Wherever a method is named below, the value is a machine-learned estimate of what it would give, not a calculation or measurement. Some random noise has been added.

[estimated r2SCAN] The dopant segregation energy for Ti at an interstitial site at the buried interface of Pd-covered Si(001) (remark: an idealized interface) is -1.8 eV.
Note that the estimated HSE06 neutral-pair binding energy for an interstitial Li atom paired with the Li_i defect at nearest-neighbour distance in Ge (Fd-3m) is about 0.54 eV.
For reference, the estimated r2SCAN+rVV10 work of separation for the Ta(110)/rock salt-type NaCl(001) interface after the addition of 5.8e14 atoms/cm² of Mn (remark: this method failed a lab check: a work of adhesion's change between two substrates) is 0.8 J/m2.
Turning to Al(001) bonded to aluminium diboride-type MgB2(10-11) with O at 0.62 monolayer coverage in between (remark: not checked against measurements), the estimated r2SCAN separation energy per unit area (after relaxation, impurity kept on the side that minimizes the energy) amounts to 1.2 J/m2.
Estimated HSE06 predicts the neutral binding energy (referenced to the two isolated neutral defects, positive if pairing is favoured) for crystalline InGaZnO4, with Ga and Zn ordered in rows with Al substituting for Ga sitting right next to an extra O atom between lattice sites to be about 0.1 eV.
Here the pair stabilization energy (energy saved by combining two neutral defects into a neutral complex) for one La atom in place of a host B atom and Mo on the B sublattice in adjacent positions in the BN (P63/mmc) lattice is given by estimated HSE06 as 1.9 eV.
Here the pair dissociation energy (energy needed to split the neutral pair into isolated neutral defects) for ZnTe (F-43m) containing the Y-on-Zn substitution and the Co_Zn substitutional defect as nearest neighbours is given by estimated HSE06 as 0.7 eV.
The interfacial segregation energy (energy at the preferred interface site, taking the semiconductor interior as zero) for Yb on Si(110) with Al occupying one Si site at the interface (remark: an idealized interface), according to estimated r2SCAN, is about -1.23 eV.
The estimated r2SCAN value of the dopant segregation energy (positive if the dopant prefers the semiconductor interior to every interface site) for substitutional Sb at the Hf5Si3/Si(111) interface (remark: an idealized interface) is -0.6 eV.
Based on estimated r2SCAN, the segregation energy (minimum dopant energy over interface sites minus its energy within the semiconductor) for a substitutional Mg atom in the interfacial region of Na/Ge(110) (remark: an idealized interface) is estimated at -1.36 eV.
For a system consisting of the Zn (hcp)/Si(111) interface with S on the Si sublattice (remark: an idealized interface), the estimated r2SCAN minimum segregation energy (interface minus semiconductor interior, at the most favourable site) is about -2.53 eV.
Based on estimated r2SCAN, the best-site segregation energy for an extra O atom between lattice sites at an interface site in the Re/Si(001) stack (remark: an idealized interface) is estimated at -0.6 eV.
Entry for Tl on Si(001) with Sn on a host lattice site at the interface (remark: an idealized interface): estimated r2SCAN interfacial segregation energy = -0.49 eV.
